Approximate values: calculated results with some random noise added.

Density functional theory with approximate r2SCAN+rVV10 with HSE06 band edges puts the valence band offset ΔE<sub>v</sub> (positive if lower in the substrate) for a KAs(001)/Ga<sub>2</sub>AsP(100) [zincblende (110)] heterostructure at about 1.52 eV.
[approximate r2SCAN+rVV10 with HSE06 band edges] The valence band offset ΔE<sub>v</sub> (positive if lower in the substrate) for a Zn<sub>3</sub>Mo<sub>2</sub>O<sub>9</sub>(10-2)/Sr<sub>3</sub>GeO(010) heterostructure is -4.23 eV.
Within the approximate r2SCAN+rVV10 with HSE06 band edges approximation, the valence band offset ΔE<sub>v</sub> (positive if lower in the substrate) for a cubic ZrO<sub>2</sub>(111)/AlN(0001)A heterostructure takes the value -0.92 eV.
According to approximate r2SCAN+rVV10 with HSE06 band edges, the valence band offset ΔE<sub>v</sub> (positive if lower in the substrate) for a PbS(100)/InGaO<sub>3</sub>(11-20) heterostructure equals about 2.2 eV.
At the approximate r2SCAN+rVV10 with HSE06 band edges level, the valence band offset ΔE<sub>v</sub> (positive if lower in the substrate) for a hexagonal CdSe(0001)A/TlSbTe<sub>2</sub>(0001) heterostructure is -1.42 eV.
